Si₀.₄₇Sr₀.₃₂Sc₀.₂₁Ox glass
functional: ML-DFT (r2SCAN)
remark: a learned potential made the glass
predicted gap with tail states: 4.40 eV

C9H11O3N in P1
functional: ML-r²SCAN+rVV10
hole mass: 7.8 m_e

KAlAs₂S₅ in P1, point defect Al_As
functional: ML-hybrid DFT (HSE06)
remark: further charges may be stable
transition level above valence band (+1/0): 0.53 eV

Zn₃SrS₄ in I-42m
functional: ML-DFT (r2SCAN)
electronic permittivity by r2SCAN: 5.24